A neutral Si vacancy in Ni2GeSi (P21/m) (Si-rich) was studied in ML-r2SCAN meta-GGA, where its formation energy equals 1.87 eV.
SrZnOS (P63mc) was studied in ML-r2SCAN+rVV10, where its hole mass equals 1.22 m_e.
a MnSiBr₃(001) slab (Pbcn) (from the bulk band edges) was studied in ML-HSE06 hybrid DFT, where its ionization potential equals 6.00 eV.
Within ML-r2SCAN+rVV10, Th₁₁ScGa₂Se₁₀ (R3m) is found to have a shear modulus of 38.7 GPa.
A neutral niobium monovacancy (V_Nb) in NbP (P6̄m2) (in the niobium-rich limit) was studied in ML-r2SCAN meta-GGA, where its formation energy equals 4.87 eV.
Within ML-r2SCAN+D3, amorphous Se-As (22 at.% As, balance Se) (remark: a learned potential made the glass) is found to have a formation energy of 0.04 eV/atom.
Within ML-r2SCAN+rVV10 with HSE06 band edges, a cadmium interstitial (Cdᵢ) in LiCd₂InSb₄ (Pc) (remark: further charges may be stable) is found to have a transition level above valence band (+1/0) of 0.52 eV.
a HfSi₂/BAs(001) stack was studied in ML-r2SCAN meta-GGA, where its interface energy equals 0.70 J/m².
LuTaO₄ (Cmc2₁) was studied in ML-HSE06 hybrid DFT, where its predicted band gap equals 5.16 eV.
Fluorine incorporated on the oxygen sublattice (F_O) in Cs₂C₂O₄ (P2₁/c) was studied in ML-r2SCAN with HSE06 band edges (remark: further charges may be stable), where its transition level above valence band (+1/0) equals 2.70 eV.
Within ML-r2SCAN+rVV10, amorphous Si90Al10 oxynitride with 71% N (remark: a learned potential made the glass) is found to have a Young's modulus of 209 GPa.
Within ML-HSE06 hybrid DFT, amorphous Al59Mg41 oxide (remark: a learned potential made the glass) is found to have a predicted gap with tail states of 4.80 eV.
An isolated Mg impurity in body-centered cubic Nb was studied in ML-r2SCAN meta-GGA, where its heat of solution from its element equals 0.73 eV.
Within ML-r2SCAN+rVV10 with HSE06 band edges, C2/m Ga2O3(100) on I-42d CuPN2(101) is found to have a valence offset (film less substrate) of -2.04 eV.
Within ML-r2SCAN meta-GGA, a BaLa₅Zn₃Sn₄(001) slab (I4/mcm) is found to have a work function of 2.14 eV.
Within ML-r2SCAN meta-GGA, a MgNi₇Te₈O₃₂(101̄) slab (C2) is found to have a surface energy of 1.07 J/m2.